According to ML-DFT (r2SCAN), the (311) intermetallic CaHf2WRe5 surface (C2221, #20) has a surface energy σ of 2.70 J/m2.